Properties predicted by machine learning for known or invented materials:

Formula; Symmetry; Theory; Result
TaAlGe; Cmcm; ML-r2SCAN; average linear thermal expansivity at room temperature 8.9 ×10⁻⁶ K⁻¹
MgCu5Sb; P4/mmm; ML-r2SCAN; average linear thermal expansivity at room temperature 19.2 ×10⁻⁶ K⁻¹
Ba2ZrGeO6; Fm-3m; ML-r2SCAN; average linear thermal expansivity at room temperature 8.4 ×10⁻⁶ K⁻¹
Pd2K; Pnma; ML-r²SCAN, quasi-harmonic to first order; average linear CTE at room temperature (r2SCAN) 19.1 ×10⁻⁶ K⁻¹
La5Pd2Ga; I4/mcm; ML-r²SCAN, quasi-harmonic to first order; average linear CTE at room temperature (r2SCAN) 14.1 ×10⁻⁶ K⁻¹
CaNi3O4; Cm; ML-r²SCAN, quasi-harmonic to first order; average linear CTE at room temperature (r2SCAN) 7.2 ×10⁻⁶ K⁻¹
CaLa3N; Pm-3m; ML-r²SCAN+rVV10, quasi-harmonic to first order; average linear CTE at room temperature (r2SCAN) 9.9 ×10⁻⁶ K⁻¹
NbAlNi3Ru3; Fm-3m; ML-r²SCAN, quasi-harmonic to first order; average linear CTE at room temperature (r2SCAN) 8.3 ×10⁻⁶ K⁻¹
Sc4Be3Si5; P-6m2; ML-r2SCAN; average linear thermal expansivity at room temperature 9.7 ×10⁻⁶ K⁻¹
WIn2; I4/mmm; ML-r²SCAN, quasi-harmonic to first order; average linear CTE at room temperature (r2SCAN) 11.8 ×10⁻⁶ K⁻¹
ScAg4; I4/m; ML-r²SCAN, quasi-harmonic to first order; average linear CTE at room temperature (r2SCAN) 16.7 ×10⁻⁶ K⁻¹
ZnTi4N3; P63/mmc; ML-r²SCAN, quasi-harmonic to first order; average linear CTE at room temperature (r2SCAN) 7.9 ×10⁻⁶ K⁻¹
Al17GaGe; P63/mmc; ML-r²SCAN, quasi-harmonic to first order; average linear CTE at room temperature (r2SCAN) 18.9 ×10⁻⁶ K⁻¹
BeGeP2; P-4; ML-r²SCAN, quasi-harmonic to first order; average linear CTE at room temperature (r2SCAN) 5.1 ×10⁻⁶ K⁻¹
V3In; Pm-3n; ML-r²SCAN, quasi-harmonic to first order; average linear CTE at room temperature (r2SCAN) 10.2 ×10⁻⁶ K⁻¹
HfTiNb2C4; P2/m; ML-r²SCAN, quasi-harmonic to first order; average linear CTE at room temperature (r2SCAN) 6.2 ×10⁻⁶ K⁻¹